Machine-learning estimates, not calculations

Within ML-estimated r²SCAN+rVV10, AgSbF6(100) [Ia-3] with a Ru(0001) [P6_3/mmc] overlayer (remark: this method failed a lab check: work of separation) is found to have a work per unit area to separate the interface into two free surfaces of 1.2 J/m^2.

Pbam PbZrO3(001) on Ibam SiSe2(010) was studied in ML-estimated r²SCAN+rVV10, where its work per unit area to separate the interface into two free surfaces equals 0.47 J/m^2.

PtS(110) [P4_2/mmc] with a CsAgO(101) [I4/m] overlayer was studied in ML-estimated r²SCAN+rVV10, where its work per unit area to separate the interface into two free surfaces equals 1.02 J/m^2.

Within ML-estimated r²SCAN+rVV10, Ibam Ba2ZnSb2(110) on C2/c PrNbO4(22-1) is found to have a work per unit area to separate the interface into two free surfaces of 0.65 J/m^2.

YZn(110) [Pm-3m] with a W5Si3(101) [I4/mcm] overlayer was studied in ML-estimated r²SCAN+rVV10, where its work per unit area to separate the interface into two free surfaces equals 3.47 J/m^2.

Within ML-estimated r²SCAN+rVV10, MoN(11-20) [P6_3mc] with a SrTl(111) [Pm-3m] overlayer is found to have a work per unit area to separate the interface into two free surfaces of 2.29 J/m^2.

Within ML-estimated r²SCAN+rVV10, Co2Al9(101) [P2_1/c] with a Cu2SnTe3(101) [Imm2] overlayer is found to have a work per unit area to separate the interface into two free surfaces of 1.66 J/m^2.

FeSe2(001) [Pnnm] with a La10Si8O3(10-10) [P6/mmm] overlayer was studied in ML-estimated r²SCAN+rVV10 (remark: this method failed a lab check: work of separation), where its work per unit area to separate the interface into two free surfaces equals 1.93 J/m^2.

Pm-3m PrCd(111) on Pm-3n V3Sb(110) was studied in ML-estimated r²SCAN+rVV10, where its work per unit area to separate the interface into two free surfaces equals 3.25 J/m^2.

MoSi2(101) [I4/mmm] with a SrTl(110) [Pm-3m] overlayer was studied in ML-estimated r²SCAN+rVV10, where its work per unit area to separate the interface into two free surfaces equals 1.99 J/m^2.

TiGa3(101) [I4/mmm] with a Bi(0001) [R-3m] overlayer was studied in ML-estimated r²SCAN+rVV10, where its work per unit area to separate the interface into two free surfaces equals 1.04 J/m^2.

I4/mmm Pt2Si(101) on Fm-3m Ag(110) was studied in ML-estimated r²SCAN+rVV10, where its work per unit area to separate the interface into two free surfaces equals 2.14 J/m^2.